Machine-learning estimates for possibly hypothetical materials (not simulated directly)

ML-r2SCAN+rVV10 run on P4/mbm Ta3B2(100) on P4mm PbTiO3(100) (remark: this method failed a lab check) finished: work of separation = 3.02 J m⁻²
ML-r2SCAN+rVV10 run on Hf(0001)/1L-phosphorene finished: rigid work of separation = 5.05 J m⁻²
ML-HSE06 run on ScInSe₂ in R3m, native scandium interstitial (remark: further charges may be stable) finished: (+1/0) level relative to the valence band maximum = 0.35 eV
ML-r2SCAN with HSE06's shift run on a-ZrAlOxNy (Zr:Al = 93:7, O:N = 88:12) (remark: a learned potential made the glass; this method failed a lab check) finished: estimated Tauc gap = 3.94 eV
ML-r2SCAN+rVV10 run on Ti₂CCl₂/1L-ZrSe₃ finished: rigid work of separation = 0.29 J m⁻²
ML-HSE06 + spin-orbit coupling run on AlAs₀.₀₆₂₅P₀.₁₈₇₅Sb₀.₇₅/In₀.₂₅Al₀.₆₈₇₅Ga₀.₀₆₂₅As, strained to ZnSe₀.₅Te₀.₅ (001) (remark: this method failed a lab check) finished: barrier height for holes going from AlAs₀.₀₆₂₅P₀.₁₈₇₅Sb₀.₇₅ to In₀.₂₅Al₀.₆₈₇₅Ga₀.₀₆₂₅As = 0.59 eV
ML-r2SCAN with HSE06 band edges run on InGaAs₂(001)–HfPd₃ interface (remark: this method failed a lab check) finished: electron Schottky barrier = 0.02 eV
ML-r2SCAN run on LiCaScTe₃ in R3m, (0001) surface finished: surface formation energy = 0.31 J m⁻²
ML-r2SCAN with HSE06 band edges run on c-BN(110)–GdSi interface (remark: this method failed a lab check; 4f levels left out) finished: electron Schottky barrier = 2.51 eV
ML-r2SCAN run on Ba₂InPt₄Ge₃ in P4̄m2 finished: E_f = -0.79 eV per atom
ML-r2SCAN run on ZrO₂/Sr₃Pd interface (remark: a learned potential made the glass) finished: unrelaxed work of adhesion = 2.66 J m⁻²
ML-r2SCAN run on SrZrCr₃BiP₁₂ in Cmmm finished: bulk modulus B = 100 GPa
ML-r2SCAN run on Rb₂Na₂H₂IBrO₂ in I4̄, at T = 300 K finished: isotopically pure lattice thermal conductivity = 0.75 W m⁻¹ K⁻¹
ML-r2SCAN run on VWReSe₃S₃ in P6₃ finished: shear modulus G = 28.3 GPa
ML-PBEsol run on La₂CoNi₃Ge₄ in P4̄m2 finished: shear modulus G = 60 GPa
ML-r2SCAN run on CaLa₃Ga₈Fe₄Cu₆ in P6₃mc finished: Drude plasma energy ħΩ_p = 1.83 eV